At the ML-hybrid DFT (HSE06) level, N on O's site in BaBe2Si2O7 in Pmn21 (remark: further charges may be stable) shows a (0/−1) charge transition level above the VBM of 2.67 eV.

At the ML-r²SCAN with HSE06 band edges level, a Zn-on-Sc antisite (Zn_Sc) in O4Sc2Zn in Cmcm (remark: further charges may be stable) shows a (0/−1) charge transition level above the VBM of 0.94 eV.

At the ML-hybrid DFT (HSE06) level, the H interstitial (H_i) in Pt2RbS3 in R-3m (remark: further charges may be stable) shows a (0/−1) charge transition level above the VBM of 1.71 eV.

At the ML-DD-RSH-CAM level, an O vacancy (V_O) in C15H18N2O in P-1 (remark: further charges may be stable) shows a (0/−1) charge transition level above the VBM of 4.87 eV.

According to ML-r²SCAN with HSE06 band edges, a substitutional Mg impurity at the Al site (Mg_Al) in Al4Ba3O9 in P-1 (remark: further charges may be stable) has a (0/−1) charge transition level above the VBM of 1.49 eV.

According to ML-r²SCAN with HSE06 band edges, a substitutional Li impurity at the Cd site (Li_Cd) in Cd2GeO4 in Imma (remark: further charges may be stable) has a (0/−1) charge transition level above the VBM of 0.75 eV.

At the ML-r²SCAN with HSE06 band edges level, iron at the neodymium position in PbFCl-type neodymium oxychloride (remark: further charges may be stable; 4f levels left out) shows a (0/−1) charge transition level above the VBM of 3.01 eV.

At the ML-r²SCAN with HSE06 band edges level, a substitutional Si impurity at the P site (Si_P) in AsBa2Ge2P3 in C2 (remark: further charges may be stable) shows a (0/−1) charge transition level above the VBM of 0.52 eV.